Estimated by a model fitted to DFT

formula & space group & case & functional & result \\
\hline
polar orthorhombic HfO2 & - & +2 state of substitutional Te on the O sublattice diffusing with a O vacancy & ML-r2SCAN & kinetic barrier to long-range diffusion 2.33 eV \\
InGaAs2 & P-4m2 & interstitial Mn atom in the 0 charge state, ordered zinc-blende & ML-HSE06 & migration energy 0.35 eV \\
Y2O3 & Ia-3 & interstitially diffusing S [-2], bixbyite & ML-r2SCAN & hopping barrier for long-range diffusion 1.7 eV \\
ZnO & P63mc & Cu interstitial, q = +2, wurtzite & estimated r2SCAN & migration barrier 0.5 eV \\
rhombohedral LaAlO3 & - & Cr interstitial carrying total charge +3 & ML-r2SCAN & migration barrier 1.91 eV \\
Ge & - & I on the Ge site paired with a Ge vacancy in the +2 charge state, diamond-cubic & estimated HSE06 & hopping barrier for long-range diffusion 1.64 eV \\
HfSiO4 & - & substitutional I on the O sublattice diffusing with a O vacancy in charge state +3, zircon-type & surrogate r2SCAN & migration barrier 3.34 eV \\
GaAs & F-43m & Hf migration by the interstitial mechanism, zinc-blende, charge +3 & ML-HSE06 & migration barrier 1.9 eV \\
BeO & - & Sb(i) in charge state -1, wurtzite & estimated HSE06 & long-range migration barrier 1.45 eV \\
Al2O3 & R-3c & Fe interstitial with charge 0, corundum & ML-r2SCAN & kinetic barrier to long-range diffusion 2.17 eV \\
SiGe & F-43m & mobile interstitial Al [-1], ordered zinc-blende & estimated r2SCAN & migration enthalpy 0.99 eV \\
α-quartz SiO2 & - & +1 state of As_O–V_O pair & surrogate HSE06 & rate-limiting migration barrier 3.97 eV \\
Ru & P63/mmc & vacancy-mediated Al diffusion, hcp, on Ru's site, paired with a vacancy of Ru & ML-r2SCAN & diffusion barrier 2.1 eV \\
silicon & - & diffusing Al interstitials in charge state +3 & ML-predicted r2SCAN & activation energy for migration 1.02 eV \\
Al & - & Cu on the Al site paired with a Al vacancy, fcc & ML-estimated r2SCAN & energy barrier for diffusion (excluding formation) 0.77 eV \\
ZrN & Fm-3m & Ge_N-V_N pair, rock-salt & surrogate r2SCAN & migration barrier 3.9 eV \\
GaN & - & Se on interstitial sites in the 0 charge state, wurtzite & estimated r2SCAN & migration barrier 1.27 eV \\
Sc2O3 & Ia-3 & Fe migration by the interstitial mechanism, bixbyite, charge 0 & ML-predicted HSE06 & migration energy 0.93 eV \\
GaP & F-43m & Si interstitial, q = +2, zinc-blende & surrogate r2SCAN & migration barrier 1.17 eV \\
3C-SiC & - & F_i [+1] & surrogate r2SCAN & long-range migration barrier 2.33 eV \\
CdTe & F-43m & interstitially diffusing B [-1], zinc-blende & ML-estimated r2SCAN & rate-limiting migration barrier 0.76 eV \\
GaSb & - & +3 state of La_Ga–V_Ga pair, zinc-blende & surrogate r2SCAN & migration barrier 2.11 eV \\
ZrO2 & - & Mo_int [0], monoclinic & ML-r2SCAN & migration barrier 2.67 eV \\
zinc-blende InP & - & interstitially diffusing Bi carrying total charge -1 & surrogate r2SCAN & migration enthalpy 1.05 eV \\